ML estimates for real and hypothetical materials (not calculations):

[ML-r2SCAN] Sr₂MgScRuSeO₁₀ [P1̄]: estimated bandgap = 0.71 eV
[ML-r2SCAN] Sr₃Gd₄O₉ [R3]: estimated bandgap = 3.71 eV
[ML-r²SCAN+rVV10] La₇C₃I₁₀ [P1̄]: estimated bandgap = 0.00 eV
[ML-r2SCAN] Al9Zn9Cu2Ir15Pd6Rh10 [P-1]: estimated bandgap = 0.00 eV
[ML-r2SCAN] K₃Zn₂PdF₉ [P3̄m1]: estimated bandgap = 1.86 eV
[ML-r²SCAN+U] SrAs₂Fe₃O₉ [P2₁/c]: estimated bandgap = 2.48 eV
[ML-r²SCAN+rVV10] CdInGeSb3 [Cm]: estimated bandgap = 0.00 eV
[ML-r²SCAN+rVV10] Ni4RuTa3Te4 [P2/m]: estimated bandgap = 0.00 eV
[ML-r2SCAN] ScMn₂Ag₂ [Pbcm]: estimated bandgap = 0.00 eV
[ML-r2SCAN] Mg₂Pd₄SnSb [P4/mmm]: estimated bandgap = 0.00 eV
[ML-r²SCAN+rVV10] Ce₂MnSe₄ [P2₁]: estimated bandgap = 0.72 eV
[ML-r2SCAN] La₅Mg₆In₇Ga₆ [I4/mmm]: estimated bandgap = 0.00 eV
[ML-r²SCAN+rVV10] RbBa₄O₅ [I4/m]: estimated bandgap = 0.00 eV
[ML-PBEsol] ScCo₃SiC [P6/mmm]: estimated bandgap = 0.00 eV
[ML-r2SCAN] NiIrAs₆ [P1̄]: estimated bandgap = 0.00 eV
[ML-r²SCAN+rVV10] P₂H₁₃AuC₄S₂N₉ [P4̄2₁m]: estimated bandgap = 2.46 eV